# ML estimates for real and hypothetical materials

| crystal | symmetry | system | functional | ionization potential (IP) [eV] |
|---|---|---|---|---|
| Sc2Ga4Se6O3 | P-3c1 | (01-12) face, from the bulk band edges | ML-r2SCAN+U | 5.8 |